{"compound": "Na2Zn3F8", "space_group": "C2/m", "method": "ML-r²SCAN", "ε(0)": 5.9}
{"compound": "MgSi2B2O8", "space_group": "Pnma", "method": "ML-r²SCAN", "ε(0)": 5.8}
{"compound": "AlOsFeTa", "space_group": "P1", "method": "ML-r²SCAN", "ε(0)": 48}
{"compound": "Al7Ta2Np3O22", "space_group": "P1", "method": "ML-r²SCAN and HSE06", "ε(0)": 18}
{"compound": "Sc3MgGeN5", "space_group": "P2/m", "method": "ML-r²SCAN", "ε(0)": 44}
{"compound": "CaB2C2", "space_group": "I4/mcm", "method": "ML-r²SCAN", "ε(0)": 19}
{"compound": "NbLa2CaO6", "space_group": "R-3", "method": "ML-HSE", "ε(0)": 32}
{"compound": "Nb6Mg3O11", "space_group": "P-3m1", "method": "ML-r²SCAN", "ε(0)": 13}
{"compound": "Al2Mg2Se4Te", "space_group": "P-3m1", "method": "ML-r²SCAN and r²SCAN+rVV10", "ε(0)": 10}
{"compound": "ordered Ba0.4SrCa0.6Si0.4Sn0.6", "space_group": "C2", "method": "ML-r²SCAN and r²SCAN+rVV10", "ε(0)": 28}
{"compound": "Ga2AuLiTe4", "space_group": "I-4", "method": "ML-r²SCAN", "ε(0)": 13}
{"compound": "AgThLiAs2", "space_group": "P3m1", "method": "ML-r²SCAN", "ε(0)": 23}
{"compound": "CdCs3H5", "space_group": "I4/mcm", "method": "ML-r²SCAN", "ε(0)": 9}
{"compound": "TiNbN3O12", "space_group": "R3c", "method": "ML-r²SCAN", "ε(0)": 14}
{"compound": "Ga6As4O15", "space_group": "C2/m", "method": "ML-r²SCAN", "ε(0)": 9}
{"compound": "Fe2Mg7Rb14F49", "space_group": "P2_1", "method": "ML-r²SCAN+U", "ε(0)": 7}
{"compound": "Ba3Cu2O5", "space_group": "Immm", "method": "ML-r²SCAN and HSE06", "ε(0)": 15}
{"compound": "columbite-type Nb2NiO6", "method": "ML-PBEsol+U", "ε(0)": 25}
{"compound": "PtSrBaO3", "space_group": "C2/m", "method": "ML-r²SCAN", "ε(0)": 15}
{"compound": "Au3In3Li2S7", "space_group": "P-1", "method": "ML-r²SCAN", "ε(0)": 12}
{"compound": "VCrF8", "space_group": "P-1", "method": "ML-r²SCAN+U and HSE06", "ε(0)": 7}
{"compound": "MnBa2As2", "space_group": "Ibam", "method": "ML-r²SCAN+rVV10 and PBEsol+U", "ε(0)": 19}
{"compound": "TaGaPtO6", "space_group": "P4_2nm", "method": "ML-r²SCAN", "ε(0)": 17}
{"compound": "InGd3O6", "space_group": "Cmc2_1", "method": "ML-r²SCAN, with HSE06's ε∞", "ε(0)": 16}